Machine-learning estimates, not calculations

{"formula": "cuprite Cu2O", "case": "C in place of one O atom paired with a N interstitial", "xc": "estimated HSE06", "binding energy with pair and constituents neutral [eV]": 2.03}
{"formula": "In0.5Ga0.5As, with In and Ga in alternate (001) planes (the real alloy is mostly random)", "case": "Al on the In sublattice and the Te_As substitutional defect side by side", "xc": "estimated HSE06", "pair binding energy (Al_In(0) + Te_As(+1) → Al_In–Te_As(+1)) [eV]": -0.04}